Predictions of a model fitted to DFT (not calculations):

According to ML-r2SCAN meta-GGA, TiNb15Ge2 (space group R3m, rhombohedral) has a plasma frequency of 3.19 eV.

According to ML-r²SCAN+rVV10, Ca2IrAs (space group Amm2, orthorhombic) has a plasma frequency of 2.55 eV.

According to ML-r2SCAN meta-GGA, SrPt3Cu2 (space group Pm, monoclinic) has a plasma frequency of 3.80 eV.

At the ML-r2SCAN meta-GGA level, Ba4Mg4Al4AgPt7 (space group P4/mmm, tetragonal) shows a plasma frequency of 3.62 eV.

According to ML-r2SCAN meta-GGA, MgAg3In3 (space group R3m) has a plasma frequency of 6.73 eV.

At the ML-r2SCAN meta-GGA level, SrSc2Pt (space group Pnma) shows a plasma frequency of 1.61 eV.

At the ML-r2SCAN meta-GGA level, La4Ni3As (space group Pmm2) shows a plasma frequency of 2.67 eV.

At the ML-r2SCAN meta-GGA level, Al3Nb8 (space group C2/m, monoclinic) shows a plasma frequency of 3.20 eV.

At the ML-r²SCAN+U level, Li3Ni4CrO8 (space group C2/m) shows a plasma frequency of 1.21 eV.

According to ML-r²SCAN+rVV10, C8H4Cl2CuSe2S4 (space group C2/m, monoclinic) has a plasma frequency of 0.80 eV.

According to ML-r2SCAN meta-GGA, Ca2Pt6BO (space group R-3m, rhombohedral) has a plasma frequency of 3.63 eV.

At the ML-r2SCAN meta-GGA level, VGe2Pt5 (space group Fmm2, orthorhombic) shows a plasma frequency of 2.42 eV.

At the ML-r2SCAN meta-GGA level, Fe5Ga3N2 (space group Cmcm, orthorhombic) shows a plasma frequency of 2.26 eV.

At the ML-r²SCAN, from the Fermi surface level, MnFeNb2 (space group P4/mmm, tetragonal) shows a directionally averaged Drude plasma energy of 4.80 eV.

At the ML-r2SCAN meta-GGA level, Ba2ZnGa2 (space group C2/m, monoclinic) shows a plasma frequency of 2.35 eV.

At the ML-r2SCAN meta-GGA level, Ca2Ag3InAl4 (space group P-4m2) shows a plasma frequency of 5.71 eV.